A fitted model's guesses for materials that may not exist

We ran ML-r²SCAN+rVV10 with HSE06 band edges on the Tl(0001)/ZrSe2 monolayer contact (remark: this method failed a lab check) and found that its Schottky barrier Φn is 0.21 eV.
When the As(01-12)/WS2 monolayer contact is calculated with ML-r²SCAN+rVV10 with HSE06 band edges (remark: this method failed a lab check), the Schottky barrier Φn is 0.65 eV.
We ran ML-r²SCAN+rVV10 with HSE06 band edges on monolayer GaTe on Ta(110) (remark: this method failed a lab check) and found that its Schottky barrier Φn is 0.71 eV.
We ran ML-r²SCAN+rVV10 with HSE06 band edges on the TiS2/phosphorene monolayer contact (remark: this method failed a lab check) and found that its Schottky barrier Φn is 1.31 eV.